Estimates, from a fitted model

IIRC the ML-estimated modulus of rigidity of TiC0.576N0.384 is around 222 GPa.

Figure 3. Structure of Al0.7Pt0.3, whose ML-estimated shear modulus G is 69 GPa.